Compound & Space group & System & Functional & Remark & Result \\
\hline
calcium scandium oxide & No. 63 & La_Ca & ML-HSE06 & further charges may be stable & ε(+/0) − E_v 4.47 eV \\
Ga2Ni2O5 & No. 148 & - & ML-r2SCAN+U and HSE06 & - & static dielectric constant κ 11.1 \\
GaZnCuSe3 & No. 8 & Ta_Ga, in the growth regime where the defect forms most readily & ML-r2SCAN with HSE06 band edges & further charges may be stable & midgap formation energy 2.01 eV \\
Mg5Sr14O5 & No. 12 & - & ML-r²SCAN & - & plasma frequency ω_p 1.95 eV \\
ThSm3O & No. 221 & (211)-oriented surface & ML-r2SCAN+rVV10 & - & vacuum work function 3.04 eV \\
Ta3SeI4Br3 & No. 186 & (21-30)-oriented surface & ML-r2SCAN+rVV10 & - & surface energy γ 0.26 J m⁻² \\
crystalline W3Sc on amorphous ZrO2, with 7 interfacial O atoms per nm² & - & - & ML-r²SCAN & a learned potential made the glass; this method failed a lab check & effective metal work function 3.75 eV \\
Fe2N2F & No. 12 & - & ML-r²SCAN & - & bulk modulus B_0 94 GPa \\
MgS0.125Se0.875/ZnS0.625Se0.375 heterojunction, pseudomorphic on GaAs(001) & - & - & ML-HSE06 with spin–orbit coupling & this method failed a lab check & valence band offset of MgS0.125Se0.875 with respect to ZnS0.625Se0.375 -0.59 eV \\
film of Hf2Si on InAlP2(110) & - & - & ML-r²SCAN & - & interface energy per unit area 0.62 J m⁻² \\
Ti2YO6 & No. 4 & - & ML-HSE06 & - & predicted band gap E_g 2.44 eV \\
Ce2PdB10 & Pbam & (201) surface & ML-r²SCAN & - & vacuum work function 3.86 eV \\